Surrogate-model predictions for possibly hypothetical materials (not simulated directly):

formula & symmetry & system & functional & work function [eV] \\
\hline
rhombohedral Na₂Mg₃Si₂ & R3̄m & (011̄5) face & ML-DFT (r2SCAN) & 3.05 \\
monoclinic Pt₃Se₂ & C2/m & (201̄) face & ML-r2SCAN+rVV10 & 5.17 \\
trigonal Sr₉C₂₈O₆ & P3̄ & (0001) face & ML-DFT (PBEsol) & 2.84 \\
tetragonal Ti₁₀Al₃SiO₁₅ & P4/mnc & (100) face & ML-DFT (r2SCAN) & 3.29 \\